# Approximate values from a learned model for known or invented materials

ML-r²SCAN gives BaLaNi3Ge2 [No. 51] an absorption cross section per particle volume (C_abs/V) for a small sphere immersed in water, 700 to 1350 nm of 6.4 μm²/μm³.
ML-r²SCAN gives TaFeGeC [No. 186] a Poisson's ratio σ of 0.28.